Task: estimate the ML-r2SCAN result for amorphous Sc57Si36Ti7 oxide (remark: a learned potential made the glass).
Answer: formation energy per atom -3.34 eV/atom

Q: What does ML-r2SCAN give for Si17.3Ta11.7Sr3.6O67.4 glass (remark: a learned potential made the glass)?
A: The formation energy per atom is -3.00 eV/atom.

Task: estimate the ML-r2SCAN+D3 result for SiAsSe glass (atomic ratio Si:As:Se = 1:16:83) (remark: a learned potential made the glass).
Answer: formation energy per atom 0.04 eV/atom

Task: estimate the ML-r2SCAN result for Al25.4La9Si4.7O60.9 glass (remark: a learned potential made the glass).
Answer: formation energy per atom -3.27 eV/atom

Q: What does ML-r2SCAN give for Si–Mg–Sc–O–N glass (20.5 at.% Si, 13.3 at.% Mg, 6.4 at.% Sc, 51.4 at.% O and 8.4 at.% N) (remark: a learned potential made the glass)?
A: The formation energy per atom is -2.76 eV/atom.

Task: estimate the ML-r2SCAN result for Al20Si12.4Mg3Ti2.3O62.3 glass (remark: a learned potential made the glass).
Answer: formation energy per atom -3.04 eV/atom

Task: estimate the ML-r2SCAN result for Si28.8Mg6.8O64.4 glass (remark: a learned potential made the glass).
Answer: formation energy per atom -2.91 eV/atom

Task: estimate the ML-r2SCAN+D3 result for GeAsSeS glass (atomic ratio Ge:As:Se:S = 32:27:25:16) (remark: a learned potential made the glass).
Answer: formation energy per atom -0.07 eV/atom

Task: estimate the ML-r2SCAN result for Si–Sc–O–N glass (34 at.% Si, 4.2 at.% Sc, 37.1 at.% O and 24.7 at.% N) (remark: a learned potential made the glass).
Answer: formation energy per atom -2.15 eV/atom

Q: What does ML-r2SCAN give for Si–Y–La–O–N glass (26.2 at.% Si, 8.6 at.% Y, 4.3 at.% La, 39 at.% O and 21.9 at.% N) (remark: a learned potential made the glass)?
A: The formation energy per atom is -2.49 eV/atom.

Task: estimate the ML-r2SCAN+D3 result for GeSiAsTe glass (atomic ratio Ge:Si:As:Te = 36:20:3:41) (remark: a learned potential made the glass).
Answer: formation energy per atom 0.08 eV/atom

Q: What does ML-r2SCAN+D3 give for GaAsSbTe glass (atomic ratio Ga:As:Sb:Te = 20:40:26:14) (remark: a learned potential made the glass)?
A: The formation energy per atom is -0.09 eV/atom.

Task: estimate the ML-r2SCAN+D3 result for GeSiSbTeSe glass (atomic ratio Ge:Si:Sb:Te:Se = 21:7:5:37:30) (remark: a learned potential made the glass).
Answer: formation energy per atom -0.08 eV/atom

Task: estimate the ML-r2SCAN result for Si31.4Y2.4O66.3 glass (remark: a learned potential made the glass).
Answer: formation energy per atom -2.97 eV/atom

Q: What does ML-r2SCAN+D3 give for GeSiTeSe glass (atomic ratio Ge:Si:Te:Se = 12:17:52:19) (remark: a learned potential made the glass)?
A: The formation energy per atom is -0.05 eV/atom.

Task: estimate the ML-r2SCAN result for Ge–Al–O–N glass (24.1 at.% Ge, 13.6 at.% Al, 49.9 at.% O and 12.5 at.% N) (remark: a learned potential made the glass).
Answer: formation energy per atom -2.09 eV/atom

Task: estimate the ML-r2SCAN result for Sr15.2Si14.8Al10O59.9 glass (remark: a learned potential made the glass).
Answer: formation energy per atom -3.17 eV/atom

Task: estimate the ML-r2SCAN result for Si29.9Ta3O67.2 glass (remark: a learned potential made the glass).
Answer: formation energy per atom -2.92 eV/atom

Q: What does ML-r2SCAN+D3 give for GeSe glass (atomic ratio Ge:Se = 11:89) (remark: a learned potential made the glass)?
A: The formation energy per atom is 0.00 eV/atom.

Task: estimate the ML-r2SCAN result for Mg23.2Al11.6Si8.2O57 glass (remark: a learned potential made the glass).
Answer: formation energy per atom -2.96 eV/atom

Q: What does ML-r2SCAN give for Al–Si–Nb–O–N glass (22.3 at.% Al, 10.2 at.% Si, 5.3 at.% Nb, 52.2 at.% O and 9.9 at.% N) (remark: a learned potential made the glass)?
A: The formation energy per atom is -2.69 eV/atom.

Q: What does ML-r2SCAN give for Si21.8Al5.3Sc5.3Ti2.8O64.9 glass (remark: a learned potential made the glass)?
A: The formation energy per atom is -3.06 eV/atom.

Task: estimate the ML-r2SCAN result for glassy SiO₂–Y₂O₃–SrO–La₂O₃ (92.1 mol% SiO₂, 2.6 mol% Y₂O₃, 3.1 mol% SrO, 2.1 mol% La₂O₃) (remark: a learned potential made the glass).
Answer: formation energy per atom -3.00 eV/atom

Task: estimate the ML-r2SCAN result for amorphous Al58Mg30Ta12 oxide (remark: a learned potential made the glass).
Answer: formation energy per atom -3.03 eV/atom

Q: What does ML-r2SCAN+D3 give for AlGeS glass (atomic ratio Al:Ge:S = 12:15:73) (remark: a learned potential made the glass)?
A: The formation energy per atom is -0.38 eV/atom.

Task: estimate the ML-r2SCAN result for amorphous Si51Ta31Y18 oxide (remark: a learned potential made the glass).
Answer: formation energy per atom -3.07 eV/atom

Task: estimate the ML-r2SCAN result for Si–Ta–O–N glass (23.1 at.% Si, 9.9 at.% Ta, 58.9 at.% O and 8 at.% N) (remark: a learned potential made the glass).
Answer: formation energy per atom -2.64 eV/atom

Q: What does ML-r2SCAN give for amorphous Al53Mg24Ta23 oxide (remark: a learned potential made the glass)?
A: The formation energy per atom is -3.04 eV/atom.

Task: estimate the ML-r2SCAN result for Sr17Al12.3Si8.9Mg4.2O57.5 glass (remark: a learned potential made the glass).
Answer: formation energy per atom -3.16 eV/atom

Q: What does ML-r2SCAN give for amorphous Ta55Mg45 oxynitride with 30% N (remark: a learned potential made the glass)?
A: The formation energy per atom is -2.29 eV/atom.

Task: estimate the ML-r2SCAN result for Si19Sr16.6Mg4.9O59.5 glass (remark: a learned potential made the glass).
Answer: formation energy per atom -3.13 eV/atom

Task: estimate the ML-r2SCAN result for Si–La–O–N glass (24.8 at.% Si, 12.2 at.% La, 52.9 at.% O and 10.1 at.% N) (remark: a learned potential made the glass).
Answer: formation energy per atom -2.87 eV/atom